Rough figures, taken from calculations and perturbed at random

Calculations on a single Ge atom replacing Si in the first coordination shell of one S atom in place of a host C atom in 4H-SiC [P63mc] with approximate HSE06 yield a binding energy associated with Ge_Si(0) + S_C(+1) → Ge_Si–S_C(+1) of 0.31 eV. With approximate HSE06, we obtain for Si substituting for Hf with the Y_Hf substitutional defect as its nearest neighbour in monoclinic HfO2 [P21/c] (remark: the host may rearrange around Si_Hf–Y_Hf(+1)) a complex binding energy for total charge +1 of 0.41 eV.